Surrogate-model predictions

- HfSiO4 in I41/amd, Mg on Si's site next to a vacancy of Hf: surrogate HSE06 binding energy (positive if they attract) (Mg_Si(-2) + v_Hf(-2) → Mg_Si–v_Hf(-4)) -0.01 eV